Surrogate-model predictions

monoclinic HfO2 in P21/c, extra, interstitial Cu atom next to an extra, interstitial Li atom by estimated HSE06 (remark: shallow levels aren't counted) → +2/0 ionization level above the VBM 4.52 eV